Machine-learning estimates, not calculations

Within ML-r2SCAN+rVV10, P63/mcm Sc5Ge3(0001) on R-3m SmSI(0001) (remark: this method failed a lab check: work of separation) is found to have a work of separation per unit area of 1 J m-2.